Approximate values from a learned model for possibly hypothetical materials (not calculations).

With ML-RPBE, we obtain for the (101) surface of Mo2CoB2 (space group Immm) an adsorption energy of atomic hydrogen at the GGA-RPBE level of -0.66 eV.

Calculations on the (411) surface of FeAl2S4 (space group Fd-3m, cubic) with ML-RPBE yield an adsorption energy of atomic nitrogen at the GGA-RPBE level of 1.40 eV.

With ML-RPBE, we obtain for the (121) surface of Pd8Ga2Te (space group Imma, orthorhombic) an adsorption energy of atomic hydrogen at the GGA-RPBE level of -0.37 eV.

With an ML model of the study of adsorption in HSE06 (starting from r²SCAN's structures), we obtain for the (31-2) surface of Ru3Zn (space group C2/m, monoclinic) a H adsorption energy (HSE06) of -0.78 eV.

With ML-r2SCAN meta-GGA, we obtain for the (103) surface of CeMn3Be6Zn3Fe3 (space group P4/mmm, tetragonal) a CH3 adsorption energy using the regularized-restored SCAN (r²SCAN) functional of -0.12 eV.

Calculations on the (001) surface of Ag5InSn (space group P21/m, monoclinic) with ML-RPBE yield an adsorption energy of atomic nitrogen at the GGA-RPBE level of 1.96 eV.

With an ML model of the study of adsorption in HSE06 (starting from r²SCAN's structures), we obtain for the (10-11) surface of Ir3Pb8 (space group R-3, rhombohedral) a S adsorption energy (HSE06) of -0.82 eV.

Calculations on the (110) surface of ZnIrNb2O8 (space group P-421m) with an ML model of the study of adsorption in HSE06+D4 (starting from r²SCAN's structures) yield a H adsorption energy (HSE06+D4) of -1.78 eV.